ML estimates for real and hypothetical materials

1. amorphous Y₀.₅₇Ge₀.₃₇P₀.₀₆O₁.₇₅: ML-r²SCAN+rVV10 (remark: a learned potential made the glass) per-atom formation energy -3.0 eV atom⁻¹
2. amorphous Ta₀.₆Nb₀.₃₆Ba₀.₀₄O₂.₄₄: ML-r²SCAN+rVV10 (remark: a learned potential made the glass) per-atom formation energy -3.0 eV atom⁻¹
3. amorphous Se₀.₇Ge₀.₂₇In₀.₀₃: ML-r²SCAN+rVV10 (remark: a learned potential made the glass) per-atom formation energy -0.2 eV atom⁻¹
4. amorphous B31Ni23Nb29W17: ML-r2SCAN meta-GGA (remark: a learned potential made the glass) per-atom formation energy -0.2 eV atom⁻¹